crystal	symmetry	system	method	remark	result
melt-quenched amorphous indium-phosphorus-tellurium (8 at.% In, 8 at.% P and 84 at.% Te)	-	-	ML-r2SCAN+rVV10	a learned potential made the glass	formation energy 0.06 eV/atom
amorphous Si61Co30Ge9 oxide	-	-	ML-r2SCAN with HSE06's shift	a learned potential made the glass; this method failed a lab check	estimated Tauc gap 4.67 eV
Hf2ZrO5S	P21/c	(001) slab	an ML model of the study of adsorption in HSE06+D4 (starting from r2SCAN's structures)	-	adsorption energy of H by HSE06+D4 0.78 eV
Ca4V2O9	P21	-	ML-DFT-r2SCAN	-	static dielectric constant 14.4
MgInCu3Ir intermetallic	C2/m	-	ML-DFT-r2SCAN	-	bulk modulus 132 GPa
IrInTiO5 (iridium indium titanium oxide)	P21/c	-	ML-r2SCAN+U	-	formation energy -2.04 eV per atom
NaAlN (sodium aluminum nitride)	P-3m1	-	ML-DFT-HSE06	-	estimated band gap 0.00 eV
C26H20O2S6	P-1	-	ML-DFT-HSE06	-	estimated band gap 2.38 eV
amorphous Ga49La43Mg8 oxide	-	-	an ML model of a learned potential	-	density 5.13 g/cm³
AlSe3	P21/m	(001) surface	ML-r2SCAN+rVV10	-	work function 5.46 eV
RuTeSe	P213	-	ML-DFT-r2SCAN	without LO-TO splitting	highest zone-center phonon 255 cm⁻¹
NaSmCuO3	C2/m	at 300 K	ML-DFT-r2SCAN	-	isotopically pure lattice thermal conductivity 4.9 W/(m K)
interface of Si0.53125Ge0.40625Sn0.0625 with In0.8125Ga0.1875As0.4375P0.5625 grown on Ge(110)	-	-	ML-HSE06+SOC	this method failed a lab check	electron barrier from the first layer into the second -0.08 eV
Rb2HfTe3 (rubidium hafnium telluride)	P21/c	(100) slab	ML-DFT-r2SCAN	-	surface energy 0.17 J/m²
Mg(C2H6OS)2(SCN)2	P-1	-	ML-r2SCAN+rVV10	without LO-TO splitting	highest zone-center phonon 3369 cm⁻¹
Ti6O(10-10) on a NdTe(100) substrate	-	-	ML-r2SCAN+rVV10	this method failed a lab check	work of separation 1.91 J/m²
PtTe2/monolayer Bi2Te3 junction	-	-	ML-r2SCAN+rVV10	-	unrelaxed work of separation 0.28 J/m²
Na2Ga2Te3 (sodium gallium telluride)	R32	-	ML-DFT-r2SCAN	-	estimated band gap 1.50 eV
melt-quenched amorphous La-Si-Al-O (cation ratio La:Si:Al = 55:30:15)	-	-	ML-DFT-r2SCAN	a learned potential made the glass	formation energy -3.44 eV/atom
melt-quenched amorphous In-Hf-La-Sn-O (cation ratio In:Hf:La:Sn = 69:12:11:8)	-	-	ML-r2SCAN+rVV10	a learned potential made the glass	density 7.10 g/cm³
AgGa3As2S2	P-4m2	at 300 kelvin	ML-r2SCAN+rVV10	-	isotopically pure lattice thermal conductivity 2.55 W/(m K)
melt-quenched amorphous Si31.2Ca2.1Al1.8O60.4N4.5	-	-	ML-DFT-r2SCAN	a learned potential made the glass	static dielectric constant 4.79
melt-quenched amorphous germanium-selenium (42 at.% Ge and 58 at.% Se)	-	-	ML-r2SCAN+D3	a learned potential made the glass	estimated gap without tail states 1.63 eV
P6222 CrSi2(10-10) on Pnma LaGaO3(100)	-	-	ML-r2SCAN+rVV10 with HSE06 band edges	-	valence offset (film less substrate) 3.70 eV
Ti3Ge (titanium germanide)	P42/n	neutral germanium-site vacancy, Ge-rich limit	ML-DFT-r2SCAN	-	formation energy 4.00 eV
Bi2OF4	C2/c	-	ML-DFT-HSE06	-	electronic permittivity 3.60
CrMn2 intermetallic	Pmmn	-	ML-DFT-r2SCAN	-	mean linear thermal expansion at 300 K 15.2 ppm/K
LaScO3(010) with a Ga(010) overlayer	-	-	ML-r2SCAN+rVV10 with HSE06 band edges	-	electron barrier 2.60 eV
Ga(010) on Li3PO4(110) (lithiophosphate structure)	-	-	ML-r2SCAN+rVV10 with HSE06 band edges	-	electron barrier 4.93 eV
Bi4P4Cl21O4F3	C2	-	ML-DFT-HSE06	-	estimated band gap 4.53 eV
HfTiF6 (hafnium titanium fluoride)	R-3m	-	ML-r2SCAN+U	-	estimated band gap 1.86 eV
largely disordered HfPt on amorphous ZrO2	-	-	ML-DFT-r2SCAN	a learned potential made the glass; this method failed a lab check	effective work function 3.66 eV